Output of a DFT surrogate for known or invented materials.

Calculations on F6SbZn (R-3) with ML-DFT (r2SCAN) yield a r.m.s. Fermi speed of 3.13 ×10⁵ m/s.
Calculations on Co3Si4Ti2 (Cmce) with ML-DFT (r2SCAN) yield a r.m.s. Fermi speed of 2.55 ×10⁵ m/s.
With ML-DFT (r2SCAN), we obtain for Sn5Th (Pmmn) a r.m.s. Fermi speed of 7.03 ×10⁵ m/s.
Calculations on PdGaF6 (Fm-3m) with ML-DFT (r2SCAN) yield a r.m.s. Fermi speed of 3.98 ×10⁵ m/s.
Calculations on Ga4NiPd7 (P-1) with ML-DFT (r2SCAN) yield a r.m.s. Fermi speed of 4.95 ×10⁵ m/s.
With ML-DFT (r2SCAN), we obtain for Ca4MgPd3 (I4/mcm) a r.m.s. Fermi speed of 4.58 ×10⁵ m/s.
With ML-DFT (r2SCAN), we obtain for CoPd4Pt5 (P4/mmm) a r.m.s. Fermi speed of 4.17 ×10⁵ m/s.
Calculations on Ga2Sr5Zn (I4/mcm) with ML-DFT (r2SCAN) yield a r.m.s. Fermi speed of 2.61 ×10⁵ m/s.
With ML-DFT (r2SCAN), we obtain for TaMoAu2 (P4/mmm) a r.m.s. Fermi speed of 5.27 ×10⁵ m/s.
With ML-DFT (r2SCAN), we obtain for Sc4CoGa3 (Pmm2) a r.m.s. Fermi speed of 3.14 ×10⁵ m/s.
With ML-DFT (r2SCAN), we obtain for AsFe15Ge4 (P4/mmm) a r.m.s. Fermi speed of 3.66 ×10⁵ m/s.
With ML-DFT (r2SCAN), we obtain for Ba2AlZn4Cu3 (P-4m2) a r.m.s. Fermi speed of 5.12 ×10⁵ m/s.
With ML-DFT (r2SCAN), we obtain for Sb5Sc12Sn (Immm) a r.m.s. Fermi speed of 2.09 ×10⁵ m/s.
With ML-DFT (r2SCAN), we obtain for HoMg2 (Im-3m) a r.m.s. Fermi speed of 4.27 ×10⁵ m/s.
With ML-DFT (r2SCAN), we obtain for PrPt5As (P-1) a r.m.s. Fermi speed of 4.84 ×10⁵ m/s.
Calculations on Ag3NSb4Sr2 (P-4m2) with ML-DFT (r2SCAN) yield a r.m.s. Fermi speed of 7.28 ×10⁵ m/s.
With ML-DFT (r2SCAN), we obtain for BaTa2Zn3 (C2/m) a r.m.s. Fermi speed of 3.23 ×10⁵ m/s.
Calculations on La5Co2In (P3m1) with ML-DFT (r2SCAN) yield a r.m.s. Fermi speed of 2.59 ×10⁵ m/s.
Calculations on In7PdSr2 (P-4m2) with ML-DFT (r2SCAN) yield a r.m.s. Fermi speed of 7.77 ×10⁵ m/s.
Calculations on C3Ho4Si3Ta2 (P-43m) with ML-DFT (r2SCAN) yield a r.m.s. Fermi speed of 3.12 ×10⁵ m/s.
With ML-DFT (r2SCAN), we obtain for Ag2Ir4ScSn (R-3m) a r.m.s. Fermi speed of 5.41 ×10⁵ m/s.
Calculations on LaCoIr2Bi (Aem2) with ML-r²SCAN+rVV10 yield a r.m.s. Fermi speed of 2.63 ×10⁵ m/s.
Calculations on Ni2PtRh4Si2Sn6 (P-62m) with ML-DFT (r2SCAN) yield a r.m.s. Fermi speed of 5.81 ×10⁵ m/s.
Calculations on GaK8 (I4/mmm) with ML-DFT (r2SCAN) yield a r.m.s. Fermi speed of 5.09 ×10⁵ m/s.
With ML-DFT (r2SCAN), we obtain for CaFe5Li3MnPt2 (Pn-3m) a r.m.s. Fermi speed of 3.12 ×10⁵ m/s.
Calculations on Ge2NiRhSc4 (P-6m2) with ML-DFT (r2SCAN) yield a r.m.s. Fermi speed of 3.94 ×10⁵ m/s.
With ML-DFT (r2SCAN), we obtain for HgNiSr2Zn (P4/mmm) a r.m.s. Fermi speed of 5.17 ×10⁵ m/s.
Calculations on Mg2Ni4Ti3Zr3 (P3m1) with ML-DFT (r2SCAN) yield a r.m.s. Fermi speed of 1.93 ×10⁵ m/s.
Calculations on Al3AuNb12 (Pmmm) with ML-DFT (r2SCAN) yield a r.m.s. Fermi speed of 2.05 ×10⁵ m/s.
Calculations on GaIrLa2Sr (P21/m) with ML-DFT (r2SCAN) yield a r.m.s. Fermi speed of 2.98 ×10⁵ m/s.
Calculations on Ag2Al7LaPr2 (Imm2) with ML-DFT (r2SCAN) yield a r.m.s. Fermi speed of 4.56 ×10⁵ m/s.
With ML-DFT (r2SCAN), we obtain for Ag2Ta8Zn3 (Cmmm) a r.m.s. Fermi speed of 3.72 ×10⁵ m/s.